{"formula": "Ni4AgAl5", "sg": "P4/mmm", "xc": "ML-r2SCAN", "imaginary dielectric function ε_2 (interband only) at 2 eV": 10.3}
{"formula": "Y6IrAl2", "sg": "I4_1/a", "xc": "ML-r2SCAN", "imaginary dielectric function ε_2 (interband only) at 2 eV": 15.2}
{"formula": "VCo4Zn3", "sg": "I4/mmm", "xc": "ML-r2SCAN", "imaginary dielectric function ε_2 (interband only) at 2 eV": 33.7}
{"formula": "Sc3Pd2Au3", "sg": "Pmmm", "xc": "ML-r2SCAN", "imaginary dielectric function ε_2 (interband only) at 2 eV": 10.2}
{"formula": "V3Co6P3Ir4W2", "sg": "Pnma", "xc": "ML-r2SCAN", "imaginary dielectric function ε_2 (interband only) at 2 eV": 34.7}
{"formula": "La7Sc14Sn15", "sg": "C2", "xc": "ML-r²SCAN+rVV10", "imaginary dielectric function ε_2 (interband only) at 2 eV": 17.6}
{"formula": "BaYNi3Ge4Pd", "sg": "P-4m2", "xc": "ML-r2SCAN", "imaginary dielectric function ε_2 (interband only) at 2 eV": 12.1}
{"formula": "Mg4AgSi5", "sg": "Amm2", "xc": "ML-r2SCAN", "imaginary dielectric function ε_2 (interband only) at 2 eV": 15.3}
{"formula": "Ca3Pd3Mg", "sg": "Cmcm", "xc": "ML-r2SCAN", "imaginary dielectric function ε_2 (interband only) at 2 eV": 7.5}
{"formula": "LiCuSn6As3Pd", "sg": "Cm", "xc": "ML-r²SCAN+rVV10", "imaginary dielectric function ε_2 (interband only) at 2 eV": 20.7}
{"formula": "La2Pt6ZnB", "sg": "I4mm", "xc": "ML-r2SCAN", "imaginary dielectric function ε_2 (interband only) at 2 eV": 24.3}
{"formula": "NiAg3", "sg": "Pm-3m", "xc": "ML-r2SCAN", "imaginary dielectric function ε_2 (interband only) at 2 eV": 14.5}
{"formula": "NbWIr6", "sg": "P-6m2", "xc": "ML-r2SCAN", "imaginary dielectric function ε_2 (interband only) at 2 eV": 31.1}
{"formula": "Ca4MnPd3", "sg": "Pmm2", "xc": "ML-r2SCAN", "imaginary dielectric function ε_2 (interband only) at 2 eV": 11.5}
{"formula": "Sc6Zn5Ge", "sg": "Cmmm", "xc": "ML-r2SCAN", "imaginary dielectric function ε_2 (interband only) at 2 eV": 20.8}
{"formula": "Sc4NiBi2", "sg": "I4/mcm", "xc": "ML-r2SCAN", "imaginary dielectric function ε_2 (interband only) at 2 eV": 15.6}
{"formula": "V4Al3C6", "sg": "P6_3/mmc", "xc": "ML-r2SCAN", "imaginary dielectric function ε_2 (interband only) at 2 eV": 14.6}
{"formula": "Ca3YZn2Cu6", "sg": "Fmmm", "xc": "ML-r2SCAN", "imaginary dielectric function ε_2 (interband only) at 2 eV": 8.6}
{"formula": "Co2PtCu2", "sg": "P4/mmm", "xc": "ML-r2SCAN", "imaginary dielectric function ε_2 (interband only) at 2 eV": 19.4}
{"formula": "Tm2YAu3", "sg": "Cmmm", "xc": "ML-r2SCAN", "imaginary dielectric function ε_2 (interband only) at 2 eV": 5.68}
{"formula": "Sc2RuCo", "sg": "Pmma", "xc": "ML-r2SCAN", "imaginary dielectric function ε_2 (interband only) at 2 eV": 15.9}
{"formula": "TiMn5Tl4", "sg": "P4/mmm", "xc": "ML-r2SCAN", "imaginary dielectric function ε_2 (interband only) at 2 eV": 17.9}
{"formula": "Sr8MgGa2", "sg": "C2/m", "xc": "ML-r2SCAN", "imaginary dielectric function ε_2 (interband only) at 2 eV": 11.4}
{"formula": "Hf3Rh2Sn3", "sg": "P-62m", "xc": "ML-r2SCAN", "imaginary dielectric function ε_2 (interband only) at 2 eV": 22.6}